# Machine-learning estimates for possibly hypothetical materials

Calculations on TiIrTe4 in P2/m, #10 with ML-r²SCAN yield a plasma energy ħω_p of 2.8 eV.

With ML-r²SCAN, we obtain for Mg3La2Zn4 in P-3m1, #164 a plasma energy ħω_p of 3.6 eV.

With ML-r²SCAN, we obtain for Ca2Ge7Mg2 in C2/m, #12 a plasma energy ħω_p of 3.0 eV.

Calculations on LaAg2Ga2 in I4/mmm with ML-r²SCAN yield a plasma energy ħω_p of 5.3 eV.

With ML-r²SCAN, we obtain for LiMg6B2 in Pmmn a plasma energy ħω_p of 4.7 eV.

Calculations on Ta19C20 in I4/m with ML-r²SCAN yield a plasma energy ħω_p of 5.4 eV.

Calculations on Y2Hf4Ga3N3 in C2/c, #15 with ML-r²SCAN yield a plasma energy ħω_p of 2.9 eV.

Calculations on Ca2Ir3Zn5 in R-3, #148 with ML-r²SCAN yield a plasma energy ħω_p of 2.8 eV.

With ML-r2SCAN+rVV10, we obtain for Ru2ZnSn in P63/mmc, #194 a plasma energy ħω_p of 4.4 eV.

With ML-r²SCAN, we obtain for Ca2Rh3Ge4 in C2/m, #12 a plasma energy ħω_p of 3.3 eV.

Calculations on Ti3NbGe2Te10 in R-3m with ML-r²SCAN yield a plasma energy ħω_p of 1.7 eV.

With ML-r²SCAN, we obtain for Ti3FeGa3Ge2 in P-62m a plasma energy ħω_p of 2.0 eV.

With ML-r²SCAN, we obtain for Pd2Au4In3 in P-3m1 a plasma energy ħω_p of 7.1 eV.

With ML-r²SCAN, we obtain for CaAu6Ga3 in P1, #1 a plasma energy ħω_p of 4.3 eV.

Calculations on MnCoAs6 in C2/m, #12 with ML-r²SCAN yield a plasma energy ħω_p of 2.0 eV.

Calculations on SmScZnTe in P-43m with ML-r²SCAN yield a plasma energy ħω_p of 2.8 eV.